Surrogate-model predictions

With ML-predicted r2SCAN+rVV10, we obtain for Tl(0001)/LaAlO3(10−10) (rhombohedral perovskite structure) (remark: this method failed a lab check: a work of adhesion's change between two substrates) a work of separation of 0.52 J/m².
With ML-predicted r2SCAN+rVV10, we obtain for 4H SiC(10-10) on Fm-3m Na2Te(111) a work of separation of 0.79 J/m².
With ML-predicted r2SCAN+rVV10, we obtain for MgAg(110) (Pm-3m)/MoO2(10-1) (P21/c) a work of separation of 1.95 J/m².
With ML-predicted r2SCAN+rVV10, we obtain for NbN(10-10) (P-6m2)/FeP2(010) (Pnnm) (remark: this method failed a lab check: work of separation) a work of separation of 1.49 J/m².
With ML-predicted r2SCAN+rVV10, we obtain for P63/mmc V2AlC(0001) on P4/mmm MnAl(201) a work of separation of 4.38 J/m².
Calculations on Fd-3m YIr2(111) on I4/mmm In(101) with ML-predicted r2SCAN+rVV10 yield a work of separation of 3 J/m².
Calculations on CoSn(0001) (P6/mmm)/SrGa4(112) (I4/mmm) with ML-predicted r2SCAN+rVV10 yield a work of separation of 2.38 J/m².
With ML-predicted r2SCAN+rVV10, we obtain for NbN(100) (Fm-3m)/Y6WO12(01-12) (R-3) (remark: this method failed a lab check: work of separation) a work of separation of 1.71 J/m².
Calculations on NiSi2(110) (Fm-3m)/BAs(110) (F-43m) with ML-predicted r2SCAN+rVV10 (remark: this method failed a lab check: work of separation) yield a work of separation of 1.88 J/m².
With ML-predicted r2SCAN+rVV10, we obtain for Mo3Ge(110) (Pm-3n)/Mo3B2(201) (P4/mbm) a work of separation of 4.76 J/m².
With ML-predicted r2SCAN+rVV10, we obtain for RhSi(111) (P213)/Ni3N(0001) (P6322) a work of separation of 3.92 J/m².
With ML-predicted r2SCAN+rVV10, we obtain for Im-3m Ta(111) on I4/mcm W2B(001) a work of separation of 5.47 J/m².
Calculations on Ir(111) (Fm-3m)/TiGe2(010) (Fddd) with ML-predicted r2SCAN+rVV10 yield a work of separation of 4.05 J/m².
With ML-predicted r2SCAN+rVV10, we obtain for KMgH3(110) (Pm-3m)/CuBSe2(101) (I-42d) a work of separation of 1.21 J/m².
Calculations on Au(110) (Fm-3m)/AlAs(100) (F-43m) with ML-predicted r2SCAN+rVV10 (remark: this method failed a lab check: work of separation) yield a work of separation of 1.96 J/m².
Calculations on YPO4(110) (I41/amd)/Fe2O3(0001) (R-3c) with ML-predicted r2SCAN+rVV10 yield a work of separation of 0.77 J/m².
Calculations on NiTe2(0001) (P-3m1)/Hf3AlN(001) (Cmcm) with ML-predicted r2SCAN+rVV10 yield a work of separation of 2.09 J/m².
With ML-predicted r2SCAN+rVV10, we obtain for In(101) on Y-ended YB2(0001) (aluminium diboride structure) (remark: this method has passed no lab check, and failed one on pairs that react) a work of separation of 2.13 J/m².
With ML-predicted r2SCAN+rVV10, we obtain for TaP(103) (I41md)/IrF3(10-14) (R-3c) (remark: this method failed a lab check: work of separation) a work of separation of 2.6 J/m².
Calculations on TiN(100) (Fm-3m)/Sb(0001) (R-3m) with ML-predicted r2SCAN+rVV10 yield a work of separation of 0.64 J/m².
With ML-predicted r2SCAN+rVV10, we obtain for PtCoO2(0001) (R-3m)/PtS2(0001) (P-3m1) (remark: this method failed a lab check: work of separation) a work of separation of 2.72 J/m².
Calculations on TbAs(100) (Fm-3m)/Nb(110) (Im-3m) with ML-predicted r2SCAN+rVV10 yield a work of separation of 2.5 J/m².
With ML-predicted r2SCAN+rVV10, we obtain for Ag2BaGeS4(001) (I-42m)/Ag2BaSnS4(001) (I222) a work of separation of 0.61 J/m².
Calculations on Pt5Se4(001) (P21/c)/ZnSnAs2(110) (I-42d) with ML-predicted r2SCAN+rVV10 (remark: this method failed a lab check: work of separation) yield a work of separation of 0.87 J/m².